ML-r2SCAN meta-GGA predicts that CuTa₂O₆ (space group Pc) has a static permittivity of 46.6. ML-r2SCAN+rVV10 with HSE06 band edges gives a tetragonal MoSi₂ (001) contact on rhombohedral Sb₂TeSe₂ (0001) (remark: this method failed a lab check) an electron barrier of -0.16 eV. ML-DFT-LDA predicts that CdCuTe2PbS (space group P3) has an estimated band gap of 0.00 eV. ML-TASK gives HgSb₂Te₄ (space group I4̄) an estimated band gap of 0.84 eV. ML-r2SCAN meta-GGA predicts that a (116) slab of CeCdPa₂O₈ (space group I4̄m2) (from the bulk band edges) has an ionization potential of 6.72 eV. ML-r2SCAN+rVV10 gives a dilute solid solution of silicon in Bi (space group R3̄m) a heat of solution from its element of 1.23 eV. ML-HSE06 hybrid DFT gives BiFe2Cl8 (space group C2/m) an estimated band gap of 0.00 eV. ML-r2SCAN+rVV10 with HSE06 band edges gives the Mg (0001)/1L MoS₂ contact (remark: this method failed a lab check) an electron barrier of 0.39 eV.